# Estimates from a network trained on simulations for possibly hypothetical materials (not calculations)

When C2/c Nb2O5(100) on P63/mmc BN(0001) is calculated with ML-r²SCAN+rVV10, the shortest distance across is 2.74 Å.

When rhombohedral RbLuS2 (10-14)/monoclinic NbAs2 (20-1) is calculated with ML-r²SCAN+rVV10, the shortest distance across is 2.55 Å.